Surrogate-model predictions

a Nb2Se(100) (C2/m)/SrSb2O6(11-20) (P-31m) stack was studied in ML-predicted r²SCAN+rVV10 (remark: this method failed a lab check: work of separation), where its ideal work of separation equals 2.4 J/m². Within ML-predicted r²SCAN+rVV10, a Zr2Si(001) (I4/mcm)/CrB(010) (Cmcm) stack is found to have an ideal work of separation of 5.5 J/m². Within ML-predicted r²SCAN+rVV10, a VIr3(100) (Pm-3m)/Tb2O2Te(102) (I4/mmm) stack (remark: this method failed a lab check: work of separation) is found to have an ideal work of separation of 2.2 J/m². R-3m Ti8C5(01-12) on Pm-3m Na3OCl(100) was studied in ML-predicted r²SCAN+rVV10 (remark: this method failed a lab check: work of separation), where its ideal work of separation equals 2.1 J/m². Within ML-predicted r²SCAN+rVV10, Ti(0001) on top of ZnWO4(010) (wolframite structure) (remark: this method failed a lab check: a work of adhesion's change between two substrates) is found to have an ideal work of separation of 3.6 J/m². a PdS(001) (P42/m)/SrSe(100) (Fm-3m) stack was studied in ML-predicted r²SCAN+rVV10, where its ideal work of separation equals 0.9 J/m². I41md TaAs(101) on I4/mmm MoSi2(110) was studied in ML-predicted r²SCAN+rVV10, where its ideal work of separation equals 2.8 J/m². Within ML-predicted r²SCAN+rVV10, F-43m ZrCoBi(110) on P3121 Te(10-10) is found to have an ideal work of separation of 1.6 J/m². Within ML-predicted r²SCAN+rVV10, a Rh(110) (Fm-3m)/CsH(100) (Fm-3m) stack (remark: this method failed a lab check: work of separation) is found to have an ideal work of separation of 1.6 J/m². Within ML-predicted r²SCAN+rVV10, Fm-3m Ir(111) on P3221 SiO2(10-11) (remark: this method failed a lab check: work of separation) is found to have an ideal work of separation of 2.3 J/m². a VB2(10-12) (P6/mmm)/HfSi2(010) (Cmcm) stack was studied in ML-predicted r²SCAN+rVV10, where its ideal work of separation equals 3.8 J/m². Within ML-predicted r²SCAN+rVV10, Pnma PrScO3(100) on F-43m ZnSe(110) is found to have an ideal work of separation of 1.2 J/m². Ce(001) on top of Nb-terminated Nb2AlC(0001) (211 MAX structure) was studied in ML-predicted r²SCAN+rVV10 (remark: this method has passed no lab check, and failed one on pairs that react), where its ideal work of separation equals 3.4 J/m². an AuSn4(010) (Ccce)/YSe(100) (Fm-3m) stack was studied in ML-predicted r²SCAN+rVV10, where its ideal work of separation equals 1.3 J/m². Within ML-predicted r²SCAN+rVV10, a SiSe2(110) (Ibam)/SrHfO3(010) (Pnma) stack is found to have an ideal work of separation of 0.4 J/m². Within ML-predicted r²SCAN+rVV10, an Au(110) (Fm-3m)/AlF3(10-11) (R-3c) stack (remark: this method failed a lab check: work of separation) is found to have an ideal work of separation of 0.3 J/m². Within ML-predicted r²SCAN+rVV10, P6/mmm HfB2(11-20) on Pnma PdSi(011) is found to have an ideal work of separation of 3.9 J/m². Within ML-predicted r²SCAN+rVV10, a Bi4Se3(0001) (R-3m)/CaF2(111) (Fm-3m) stack (remark: this method failed a lab check: work of separation) is found to have an ideal work of separation of 0.2 J/m². a MnPt(001) (P4/mmm)/CrB4(100) (Pnnm) stack was studied in ML-predicted r²SCAN+rVV10, where its ideal work of separation equals 5.6 J/m². Within ML-predicted r²SCAN+rVV10, Pt(001) on top of Mo5Si3(101) (W5Si3 structure) (remark: this method has passed no lab check, and failed one on pairs that react) is found to have an ideal work of separation of 4.7 J/m². Within ML-predicted r²SCAN+rVV10, P63/mmc Zr(10-11) on Pm-3m MgAg(100) is found to have an ideal work of separation of 2.6 J/m². Li(110) on top of Ta-terminated Ta2N(0001) (ε-Fe2N structure) was studied in ML-predicted r²SCAN+rVV10 (remark: this method has passed no lab check, and failed one on pairs that react), where its ideal work of separation equals 2.3 J/m². Within ML-predicted r²SCAN+rVV10, a CsCl(100) (Pm-3m)/Ca2SnO4(010) (Pbam) stack is found to have an ideal work of separation of 0.7 J/m². Within ML-predicted r²SCAN+rVV10, an YGe3(010) (Cmcm)/HfZrO4(001) (P21) [ferroelectric hafnia (100)] stack (remark: this method failed a lab check: work of separation) is found to have an ideal work of separation of 1.6 J/m².